According to ML-r2SCAN+rVV10, the (100) Sr2GaHgPdGe surface (P-4m2) has a surface energy of 0.9 J/m2.
At the ML-r2SCAN+rVV10 level, amorphous Al83Hf13Sr4 oxide (remark: a learned potential made the glass) shows a Young's modulus of 150 GPa.
According to ML-r²SCAN, AlTaSiOx glass (Al:Ta:Si = 77:14:9) (remark: a learned potential made the glass) has a static dielectric constant of 9.
According to ML-r2SCAN+rVV10, C12H14HgN6S2 (P-1) has a mean electron mass of 4 m_e.
According to ML-r²SCAN, a-SiO2/(Eu,Nd)O_x/a-HfO2 (Eu:Nd = 75:25 in the interlayer) (remark: a learned potential made the glass; this method failed a lab check; the HfO2 is largely crystalline) has a threshold shift of -0.45 V.
At the ML-HSE06 level, TiPO3 (Cmmm) shows an electronic permittivity of 4.5.
At the ML-r²SCAN level, the (001) CsPrCuO3 surface (C2/m) shows a surface energy of 0.2 J/m2.
According to ML-r2SCAN+rVV10 with HSE06 band edges, MgWO4(010) (wolframite structure) covered by TiN(001) has an electron barrier of 0.3 eV.
At the ML-r²SCAN level, sodium niobium oxide (C2) shows a static permittivity of 21.
At the ML-HSE06 + SOC level, the Si0.15625Ge0.84375–Si0.5Ge0.5 heterointerface, pseudomorphic on Si0.75Ge0.25(001) (remark: this method failed a lab check) shows a hole barrier from the first layer into the second of 0.4 eV.
At the ML-r2SCAN+U level, Ba2NpMoO6 (C2/m) shows a predicted band gap of 1.2 eV.
At the ML-r²SCAN level, the (001) surface of Mn2TaSe4 (C2/m) shows a work function of 4.9 eV.